Formula	Method	Remark	Density [g/cm³]
glassy 33.3Al<sub>2</sub>O<sub>3</sub>–33.3Y<sub>2</sub>O<sub>3</sub>–13.5B<sub>2</sub>O<sub>3</sub>–19.8SiO<sub>2</sub> (mol%)	ML-r2SCAN+rVV10	a learned potential made the glass	3.82
glassy 81SiO<sub>2</sub>–10.3TiO<sub>2</sub>–6.2CaO–2.6Na<sub>2</sub>O (mol%)	ML-r2SCAN+rVV10	a learned potential made the glass	2.39
glassy Ge<sub>41</sub>Ga<sub>12</sub>S<sub>47</sub>	ML-r2SCAN+rVV10	a learned potential made the glass	3.83
glassy P<sub>16</sub>Si<sub>8</sub>Se<sub>76</sub>	ML-r2SCAN+rVV10	a learned potential made the glass	3.77
amorphous Mo72Hf18Co10	ML-DFT-r2SCAN	a learned potential made the glass	10.85
glassy 71ZnO–17SnO<sub>2</sub>–12WO<sub>3</sub> (mol%)	ML-r2SCAN+rVV10	a learned potential made the glass	6.19
melt-quenched amorphous Co<sub>74</sub>Pb<sub>9</sub>Hf<sub>10</sub>Si<sub>7</sub>	ML-DFT-r2SCAN	a learned potential made the glass	10.01
glassy TaZrLaAlOxNy (Ta:Zr:La:Al = 48:18:17:17, O:N = 82:18)	ML-r2SCAN+rVV10	a learned potential made the glass	6.95
glassy Ge<sub>21</sub>Sb<sub>18</sub>Ag<sub>30</sub>Se<sub>31</sub>	ML-r2SCAN+rVV10	a learned potential made the glass	6.48
glassy Ge<sub>35</sub>Al<sub>5</sub>Se<sub>60</sub>	ML-r2SCAN+rVV10	a learned potential made the glass	4.38
glassy 34.2La<sub>2</sub>O<sub>3</sub>–29.7Ta<sub>2</sub>O<sub>5</sub>–16.2Al<sub>2</sub>O<sub>3</sub>–19.8TiO<sub>2</sub> (mol%)	ML-r2SCAN+rVV10	a learned potential made the glass	6.33
glassy 69.5Lu<sub>2</sub>O<sub>3</sub>–30.5SiO<sub>2</sub> (mol%)	ML-r2SCAN+rVV10	a learned potential made the glass	8.19